At the ML-r²SCAN+rVV10 level, Ba2Y7Co3Si12B3 in P4/nmm shows a C66 of 75.0 GPa.
At the ML-r²SCAN level, tetragonal Zr-Ti-Ag compound ZrTiAg in I4mm shows a C66 of 39.1 GPa.